crystal; symmetry; system; method; remark; result
HgZnCd2Cl8; Cc; -; ML-r²SCAN+U; -; E_f -1.2 eV/atom
Zn₃Os/a-Al₂O₃; -; -; ML-r2SCAN; a learned potential made the glass; unrelaxed work of separation 1.0 J m⁻²
rhombohedral C₂TaU; No. 166; -; ML-r²SCAN, quasi-harmonic to first order; -; αV/3 at 300 K (r2SCAN) 5 ppm/K
amorphous Bi₃Ge₃₄Sb₁₃Te₂₅Se₂₅; -; -; ML-r²SCAN+D3; a learned potential made the glass; ΔEf 0.0 eV/atom
monoclinic CdMg₂Te₃; No. 9; tin interstitial defect (Snᵢ); an ML model of the study of a defect (r²SCAN+rVV10, against HSE06's band edges); further charges may be stable; formation energy of the defect with the Fermi level at mid-gap, under growth conditions that favour it 2.3 eV
MnFe8; Fmmm; (117) surface; ML-r2SCAN; -; WF 4.3 eV
Fe in W at 400 K; -; -; ML-r2SCAN; -; grain boundary segregation free energy -1.0 eV
bilayer SbOCl2; -; -; ML-r²SCAN+rVV10; this method failed a lab check; work of separation 0.22 J m⁻²